Surrogate-model predictions

ML-estimated r2SCAN gives interstitial Pt in the 0 charge state in zinc-blende BAs a long-range migration barrier of 1.3 eV.
surrogate HSE06 predicts that the -1 state of B interstitial in monoclinic HfO2 has an activation energy for migration of 1.83 eV.